Learned estimates of DFT results for known or invented materials (not first-principles results).

ML-HSE06 on a learned potential's paths run on Li₂SiOS₂ [Cmc2₁, no. 36], O vacancy migration, ion charge: -2, path: the easiest finished: migration energy barrier = 1.00 eV
an ML model of a learned potential run on non-crystalline Si₃₁.₉Y₁.₇O₆₆.₄ finished: mass density (ρ) = 2.30 g/cm^3
an ML model of the study of adsorption in HSE06+D4 (starting from r²SCAN's structures) run on Sc₂PtP(001) [Pmm2, no. 25] finished: ΔE_ads of N (HSE06-D4) = -0.56 eV
ML-r²SCANh run on Al2Ge3N4 [Cmc21] finished: E_f = -0.65 eV/atom
ML-r²SCAN+rVV10 with HSE06 band edges run on film of rhombohedral Pt₃Te₄ (0001) on cubic PbSe (100) (remark: this method failed a lab check) finished: n-type Schottky barrier height = 0.23 eV
ML-r2SCAN run on amorphous Ga35Sb39Se26 (remark: a learned potential made the glass) finished: static relative permittivity εr = 22.4
ML-r²SCAN, quasi-harmonic to first order run on ordered ZrSn₀.₁₂₅Si₀.₈₇₅ [P1̄, no. 2] finished: r²SCAN orientation-averaged coefficient of linear thermal expansion at room temperature = 7.9 ppm/°C
ML-HSE06 run on CuAl₃As₂Se₂ [P4̄m2, no. 115], Mg-for-Cu substitution (remark: further charges may be stable) finished: (0/+1) level relative to the valence band maximum = 1.93 eV